Surrogate-model predictions

Formula	Functional	Work of separation W_sep [J/m^2]
tetragonal CdGeAs2 (110) covered by monazite-type LaVO4 (010)	estimated r²SCAN+rVV10	0.72
hexagonal Ti (0001) covered by hexagonal Hf5Si3 (0001)	estimated r²SCAN+rVV10	4.23
cubic SrTl (110) covered by tetragonal Ba2Nb5O9 (001)	estimated r²SCAN+rVV10	1.22
orthorhombic Rb2Se3 (010) covered by cubic MgAl2O4 (100)	estimated r²SCAN+rVV10	0.71